Ca4SrTe5 (R-3m)
functional: ML-r2SCAN+rVV10
highest phonon frequency: 229 cm-1

In3Tc4Si6 (I4/mmm, no. 139)
functional: ML-r2SCAN
highest phonon frequency: 457 cm-1

Mg6CdHgO8 (P4/mmm, no. 123)
functional: ML-r2SCAN
highest phonon frequency: 645 cm-1

Pr(SeO4)Br (P21/c, no. 14)
functional: ML-r2SCAN
highest phonon frequency: 953 cm-1

Hf2TiS6 (C2/m, no. 12)
functional: ML-r2SCAN+rVV10
highest phonon frequency: 364 cm-1

ZnMnF4 (P21/c)
functional: ML-r2SCAN+U
highest phonon frequency: 520 cm-1

Gd2Au4O9 (P42/mnm, no. 136)
functional: ML-r2SCAN+rVV10
highest phonon frequency: 709 cm-1

CaCrCl5 (C2/c, no. 15)
functional: ML-r2SCAN
highest phonon frequency: 398 cm-1

GaPt2(SO4)4 (C2/m, no. 12)
functional: ML-r2SCAN
highest phonon frequency: 1340 cm-1

BaZn(SeO4)2 (R-3, no. 148)
functional: ML-r2SCAN
highest phonon frequency: 917 cm-1

Co2FeWO6 (P1)
functional: ML-r2SCAN+U
highest phonon frequency: 783 cm-1

Mg2Pd3Au (Cmmm, no. 65)
functional: ML-r2SCAN
highest phonon frequency: 285 cm-1